formula	symmetry	case	functional	remark	result
Al0.0625Ga0.9375As/GaP on Si0.25Ge0.75(001)	-	-	ML-HSE06+SOC	this method failed a lab check	valence band offset Ev(Al0.0625Ga0.9375As) − Ev(GaP) 0.3 eV
NiPtO3	R-3, rhombohedral	-	ML-r2SCAN	-	estimated band gap Eg 1.9 eV
SrNi2O2	I4_1/amd, tetragonal	-	ML-r2SCAN+U	-	estimated band gap Eg 1.4 eV
La2MnAl3	Fd-3m, cubic	(3 3 1) face	ML-r2SCAN	-	surface formation energy 1.1 J m⁻²
LiAc2MoO6	P21/c	-	ML-HSE06	-	estimated band gap Eg 1.5 eV
Ca4Hf3TiO12	I4mm	(110) surface	ML-r2SCAN+rVV10	-	surface formation energy 1.4 J m⁻²
HfW2(111)/Zr3N4(100)	-	-	ML-r2SCAN+rVV10	this method failed a lab check	work of separation W_sep 4.0 J m⁻²
boron carbide (B4C)	Cm, monoclinic	Fe dopant on a C site (FeC), in the growth regime where the defect forms most readily	ML-r2SCAN with HSE06 band edges	further charges may be stable	E_form (EF at midgap) 3.4 eV
LaSiBi3O8	Fd-3m	(100) surface	ML-r2SCAN	-	surface formation energy 0.6 J m⁻²
TiAl(101) on SrO(110) (rock salt structure)	-	-	ML-r2SCAN+rVV10	this method failed a lab check	work of separation W_sep 1.7 J m⁻²
YHf3Th3Au5	P2/m	(001) surface	ML-r2SCAN+rVV10	-	surface formation energy 1.4 J m⁻²
NbSn2/ZnO(10-10) interface	-	-	ML-r2SCAN with HSE06 band edges	this method failed a lab check	Schottky barrier Φn -0.1 eV
non-crystalline Se-As-Ge (10 at.% As and 6 at.% Ge, balance Se)	-	-	ML-r2SCAN+D3	a learned potential made the glass	estimated band gap Eg excluding band-tail states 1.7 eV
Cu2ZnInS4	I-42m, tetragonal	-	ML-r2SCAN	-	bare plasma frequency ωpl 2.7 eV
Ca6O5F	C2/m, monoclinic	-	ML-r2SCAN	-	estimated band gap Eg 0.0 eV
aluminum fluoride (AlF3)	R-3c, rhombohedral	(01-12) face	ML-r2SCAN	-	IP 10.1 eV
Pbca HfO2(011) on P21/m HfSe3(001)	-	-	ML-r2SCAN+rVV10 with HSE06 band edges	-	valence band offset Ev(HfO2) − Ev(HfSe3) -1.1 eV
C10H16Cl2N2O4	P2_1/c, monoclinic	-	ML-HSE06	-	estimated band gap Eg 4.7 eV
CoCr2Te4	C2/m, monoclinic	-	ML-r2SCAN	-	bulk modulus K 56 GPa
Ba6Ag6Te6Se2O	P-1, triclinic	-	ML-r2SCAN and r2SCAN+rVV10	-	εs 15
Ca3TeSe2	P3m1, trigonal	-	ML-r2SCAN+rVV10	-	formation energy -2.0 eV atom⁻¹
copper cobalt tin sulfide (Cu2CoSnS4)	Pmn2_1, orthorhombic	Mg dopant on a Cu site (MgCu)	ML-DD-RSH-CAM	further charges may be stable	transition level ε(+1/0) measured from the VBM 1.8 eV
a-Nb0.9Y0.1O2.4/Si gate stack	-	-	ML-r2SCAN with hybrid band edges	a learned potential made the glass; this method failed a lab check	ΔEc (Nb0.9Y0.1O2.4 relative to Si) 0.2 eV
Ba8P3N	P-4, tetragonal	-	ML-r2SCAN+rVV10	-	estimated band gap Eg 0.0 eV